glassy Hf-Si-Sr-Zr-O (cation ratio Hf:Si:Sr:Zr = 54:21:16:9); ML-r2SCAN with HSE06's shift (remark: a learned potential made the glass; this method failed a lab check); estimated Tauc gap: 5.63 eV
glassy hafnium-silver-antimony-sulfur (33 at.% Hf, 22 at.% Ag, 6 at.% Sb and 39 at.% S); ML-r2SCAN with HSE06's shift (remark: a learned potential made the glass; this method failed a lab check); estimated Tauc gap: 2.05 eV
glassy (Pb0.81Zn0.19)O; ML-r2SCAN with HSE06's shift (remark: a learned potential made the glass; this method failed a lab check); estimated Tauc gap: 2.60 eV
glassy indium-silicon-tellurium (15 at.% In, 40 at.% Si and 45 at.% Te); ML-r2SCAN with HSE06's shift (remark: a learned potential made the glass; this method failed a lab check); estimated Tauc gap: 0.79 eV